A machine-learned model estimated all of the following values to approximate the stated functional; they are not calculations or measurements. Some random noise has been added.

Based on ML-predicted r2SCAN, the impurity-modified work of separation for rock salt-type NaF(001) covered first with 5.2e14 S atoms per square centimetre and then with In(101) (remark: not checked against measurements) is estimated at about 0.2 J/m².
For Al(111) bonded to TaN(11-20) (ε-TaN structure) with 1.0e15 O atoms per square centimetre in between (remark: this method has passed no lab check, and failed one on pairs that react), we find the ML-predicted r2SCAN+rVV10 interfacial work of separation (both surfaces relaxed, impurity retained by the one that binds it more strongly) to be about 2.02 J/m².
According to ML-predicted r2SCAN+rVV10, the interfacial work of separation for Au(111) bonded to lithium niobate-type LiTaO3(10-10) with 9.9 atoms/nm² of Cl in between (remark: this method failed a lab check: a work of adhesion's change between two substrates) equals 0.76 J/m².
In the ML-predicted r2SCAN description of a film of Ga(010) on NiSi2(110) (fluorite structure) with an amount of F equivalent to 0.50 ML at the interface (remark: not checked against measurements), the relaxed adhesion energy (work per area to split the interface, minimized over which surface keeps the impurity) is about 1.1 J/m2.
With the ML-predicted r2SCAN functional, the relaxed work of separation (impurity left on the energetically preferred surface) for a film of Cd(0001) on Al-ended AlB2(0001) (aluminium diboride structure) with 1.3e15 atoms/cm² of S at the interface (remark: not checked against measurements) works out to 0.5 J/m2.
Next is the Al(111)/HfO2(101) (tetragonal zirconia structure) interface with 0.43 ML of N (remark: this method failed a lab check: a work of adhesion's change between two substrates), where ML-predicted r2SCAN+rVV10 puts the interfacial work of separation (both surfaces relaxed, impurity retained by the one that binds it more strongly) at 1.8 J/m².
Entry for the Nb(110)/GaN(10-10) (wurtzite structure) boundary decorated with Mg at a coverage of 0.83 ML (remark: this method failed its lab check): ML-predicted r2SCAN+rVV10 relaxed work of adhesion = 2.4 J/m2.
Going by ML-predicted r2SCAN+rVV10, the relaxed separation energy per unit area for TiN(001) in contact with α-cristobalite-type SiO2(001) across an interface containing a sheet density of 6.3e14 C atoms per cm² (remark: this method failed a lab check: a work of adhesion's change between two substrates) should be 0.6 J/m².
Note on a film of Cu(111) on Ni2Si(210) (Co2Si structure) with a sheet density of 6.4e14 B atoms per cm² at the interface (remark: this method has passed no lab check, and failed one on pairs that react): relaxed work of adhesion with ML-predicted r2SCAN+rVV10 is 3.4 J/m².
Modelling the interface between NiAl(110) and rhombohedral perovskite-type LaAlO3(10-10) containing 4.3e14 atoms/cm² of O (remark: not checked against measurements) with ML-predicted r2SCAN, one finds that the work of separation (relaxed, with the impurity staying on whichever surface gives the lower energy) is 0.90 J/m2.
Density functional theory with ML-predicted r2SCAN puts the relaxed separation work (lower of the values for leaving the impurity on the film or on the substrate) for NaCl(001) (rock salt structure) covered first with Mn impurities at 8.6e14 cm⁻² and then with Cr(110) (remark: not checked against measurements) at 0.55 J/m2.
In the case of V-ended 211 MAX-type V2AlC(0001) coated with Cu(001), with 3.0 atoms/nm² of O at the boundary (remark: this method has passed no lab check, and failed one on pairs that react), the impurity-modified work of separation from ML-predicted r2SCAN+rVV10 is about 2.9 J/m2.
For reference, the ML-predicted r2SCAN+rVV10 work of separation (relaxed separated slabs minus the joined interface, per unit area, with the impurity on its preferred side) for the Cu(001)/SiO2(101) (α-cristobalite structure) stack with 0.77 ML of Cl between the layers (remark: this method failed a lab check: a work of adhesion's change between two substrates) is 0.3 J/m².
ML-predicted r2SCAN+rVV10 predicts the interfacial work of separation for the Ag(111)/SiO2(001) (α-cristobalite structure) junction incorporating C impurities at 1.2e15 cm⁻² (remark: this method failed a lab check: a work of adhesion's change between two substrates) to be 0.49 J/m2.
Within the ML-predicted r2SCAN approximation, the relaxed film-substrate work of separation for an overlayer of Rh(001) on β-silicon nitride-type Si3N4(0001) with N at a coverage of 0.60 ML at the buried interface (remark: not checked against measurements) takes the value about 1.7 J/m².
When In(101) on YF3(111) (β-YF3 structure) with 0.38 ML of P where the two meet (remark: this method failed a lab check: a work of adhesion's change between two substrates) is treated with ML-predicted r2SCAN+rVV10, the relaxed work of separation is 0.3 J/m².
The predicted interfacial work of separation (both surfaces relaxed, impurity retained by the one that binds it more strongly) for In(101) deposited over 1.2e15 O atoms per square centimetre on β-gallia-type Al2O3(100) (remark: this method failed a lab check: a work of adhesion's change between two substrates), using ML-predicted r2SCAN+rVV10, is about 0.9 J/m².
